compound, space group, case, functional, remark, transition level ε(0/+) measured from the VBM [eV]
Bi2Y2O7, Cm, point defect Y_Bi, ML-HSE06, further charges may be stable, 0.66
AlNaRb2O3, C2/m, point defect V_O, ML-r2SCAN+rVV10 with HSE06 band edges, further charges may be stable, 2.97
CuKI, Pnma, point defect Cu_i, ML-r2SCAN+rVV10 with HSE06 band edges, further charges may be stable, 1.50
RuBiS, P21/c, point defect V_Ru, ML-HSE06, further charges may be stable, 0.42